Surrogate-model predictions

| compound | space group | system | theory | binding energy (positive if they attract) (Al_Hf(+1) + N_i(+3) → Al_Hf–N_i(+4)) [eV] |
|---|---|---|---|---|
| monoclinic HfO2 | P21/c | Al on Hf's site next to interstitial N | ML-DFT-HSE06 | 2.31 |